Estimates, from a fitted model

# ML-estimated stiffness coefficient C11 [GPa]
Ni2GdSn is 157
SmSb12Ir4 is 186
Hf0.33Nd0.67 is 76
Cu0.99Au0.01 is 170
SrH2O2 is 87
Zr0.7Mn0.3 is 143
Cd0.98Zn0.02Te is 53
Al0.8Co6.32W0.836Pt0.044 is 276
Rh0.95Zr0.05 is 396
LaAg4 is 99
Ga0.2Y0.8S0.7H1.6 is 124
S0.2Se0.8 is 19.1
CsRbCl2 is 36.9
Er2Fe4CoSi2 is 198
ErGa12Ru4 is 204
ZrFe1.8V0.2 is 219
Gd2Te2O7 is 132
GdRh4In12 is 150
Ag2TePdS4 is 66
NbHfV is 163
NaK3Cr2Te8 is 27.7
Ir3Ge is 429
B2Te3 [Ia-3, cubic] is 34.1
TaNbV is 260
Tb2FeGe2Ru4 [I4/mmm, tetragonal] is 246
NaGaS2 is 77
NiSb2S4 is 52
Co3Ge is 281
GaSn3As3 is 86
Ni2P2PbO8 is 182
KLuO2 is 217
La2Ti2S3O13 is 114